Task: estimate the ML-r²SCAN+rVV10 result for BaCd2As2 [P-3m1, #164] (300 K).
Answer: phonon thermal conductivity parallel to c 2.99 W m⁻¹ K⁻¹

Task: estimate the ML-r²SCAN+U result for Ac2TcMnO6 [P21/c] (at 300 K).
Answer: phonon thermal conductivity parallel to c 3.41 W m⁻¹ K⁻¹

Task: estimate the ML-r2SCAN result for Bi2Tl4S9 [P212121] (at 300 K).
Answer: phonon thermal conductivity parallel to c 0.41 W m⁻¹ K⁻¹

Task: estimate the ML-r2SCAN result for indium arsenate (InAsO4) [I-4, #82] (300 K).
Answer: phonon thermal conductivity parallel to c 2.44 W m⁻¹ K⁻¹

Task: estimate the ML-r²SCAN+rVV10 result for SiAsP [P2_1, #4] (300 K).
Answer: phonon thermal conductivity parallel to c 6.0 W m⁻¹ K⁻¹

Task: estimate the ML-r²SCAN+rVV10 result for Ba2MnHfSe5 [Cmc21] (at 300 K).
Answer: phonon thermal conductivity parallel to c 0.85 W m⁻¹ K⁻¹

Task: estimate the ML-r2SCAN result for Co2SiTe2Se [Cmc2_1, #36] (300 K).
Answer: phonon thermal conductivity parallel to c 7.7 W m⁻¹ K⁻¹

Q: What does ML-r²SCAN+U give for Ra4FeTaO8 [Cmmm, #65] (300 K)?
A: The phonon thermal conductivity parallel to c is 3.8 W m⁻¹ K⁻¹.

Task: estimate the ML-r²SCAN+U result for Tl2CoGeO6 [P2_1/c, #14] (300 K).
Answer: phonon thermal conductivity parallel to c 3.38 W m⁻¹ K⁻¹

Q: What does ML-r2SCAN give for Mg6Ge2Si [P-1, #2] (300 K)?
A: The phonon thermal conductivity parallel to c is 4.2 W m⁻¹ K⁻¹.

Q: What does ML-r²SCAN+rVV10 give for ZnSi5P [P-3m1, #164] (300 K)?
A: The phonon thermal conductivity parallel to c is 2.62 W m⁻¹ K⁻¹.

Task: estimate the ML-r2SCAN result for stannite Cu2BeSnS4 (300 K).
Answer: phonon thermal conductivity parallel to c 6.8 W m⁻¹ K⁻¹